Learned estimates of DFT results for materials that may not exist.

Compound	Symmetry	Case	Functional	Remark	Result
Ba4 P4 Si1	P4̄2₁c	-	ML-r2SCAN+rVV10	-	ω_max 436 1/cm
Au1 S2 Y1	R3̄m	-	ML-DFT (r2SCAN)	-	vibrational Helmholtz free energy at 100 K 26 meV/atom
Ag1 Se1 Ti1	Pnma	-	ML-DFT (r2SCAN)	-	reflectance at 550 nm 42 %
Ba3 Cr4 Rh4	Pmmm	-	ML-r2SCAN+rVV10	-	atomization energy per atom with SOC 4.1 eV/atom
Ba2Am3Mg4Ga3O15	P21	-	ML-DFT (r2SCAN)	-	vibrational Helmholtz free energy at 298 K 27 meV/atom
C₁₀H₆Au₂Bi₄	C2/c	-	ML-r2SCAN + SOC	-	valence-band spin splitting Δv 0.0 meV
PrB3O6	C2	-	ML-r2SCAN shifted to the HSE06 gap	4f levels left out	predicted offset of the absorption onset above the band gap 0.38 eV
Co2Cu4Rh6SeS3	Cmcm	-	ML-DFT (r2SCAN)	-	color coordinate L* 78
Ca5NiZn4	P4/mmm	-	ML-DFT (r2SCAN)	-	DOS at the Fermi level 0.63 per eV per atom
Ga2 In1 La3	P4/mmm	-	ML-DFT (r2SCAN)	-	negative ratio of transverse to axial strain 0.29
K3AsS3	P213	at 300 K	ML-r2SCAN+rVV10	-	specific-heat-weighted anharmonic phonon linewidth in percent of frequency 5.9
Y2Mg9Pt	P4/mmm	-	ML-DFT (r2SCAN)	-	DOS at the Fermi level 0.54 per eV per atom
Al1 Co2 Ge7 Ta3	Fmm2	neutral vacant tantalum site (VTa), tantalum-rich environment	ML-DFT (r2SCAN)	-	change in net magnetic moment 0.0 μB
Sr4PdAg3	Pmm2	-	ML-DFT (r2SCAN)	-	reflectance at 650 nm 59 %
CuAgCrTe3	P63mc	-	ML-r2SCAN+rVV10	-	magnitude of the spin polarisation of the Fermi-level density of states 17 %
TaCo4Zr3	I4/mmm	-	ML-DFT (r2SCAN)	-	magnitude of the spin polarisation of the Fermi-level density of states 54 %